ML estimates for materials that may not exist (not calculations)

We ran ML-DFT-HSE06 on a (310) slab of Al2GeO5 (Cmc21, orthorhombic) (from the bulk band edges) and found that its ionization potential (IP) is 9.07 eV.
We ran ML-DFT-r2SCAN on Ac2MnLaS6 (P21/c) (at 300 K) and found that its lattice thermal conductivity κ_pure of isotopically pure material is 1.09 W/mK.
When TiN(001) on YSi(111) (CrB structure) is calculated with ML-r²SCAN+rVV10 (remark: this method failed a lab check), the work of separation is 1.41 J/m^2.
When Ga5S5I (P-3m1) is calculated with ML-DFT-r2SCAN (remark: without LO-TO splitting), the highest-frequency Γ mode without LO–TO splitting is 392 cm-1.